Crystal	Space group	Functional	Transverse speed of sound [km s⁻¹]
AgIn3N2Se2	P-4m2	ML-r²SCAN+rVV10	1.96
Rb3B6O10Br	C2	ML-DFT-r2SCAN	2.94
NiSeSO$_{6}$F$_{2}$	#164	ML-r²SCAN+U+rVV10	2.46
Ca2PdO4	I4/mmm	ML-DFT-r2SCAN	3.62
YNi$_{2}$	#166	ML-DFT-r2SCAN	2.51
ZnGa$_{2}$SnAs$_{4}$	#121	ML-r²SCAN+rVV10	2.76
Y2VTa3	P3m1	ML-DFT-r2SCAN	1.89
Mn$_{5}$V$_{3}$F$_{12}$	#189	ML-DFT-r2SCAN	2.53
Mg3ZnRh2	Fd-3m	ML-DFT-r2SCAN	2.76
YPd$_{2}$Si$_{2}$	#71	ML-DFT-r2SCAN	2.95
Sc5Ge3C	P63/mcm	ML-DFT-r2SCAN	3.70
Ti$_{4}$RhRu$_{3}$	#47	ML-DFT-r2SCAN	3.46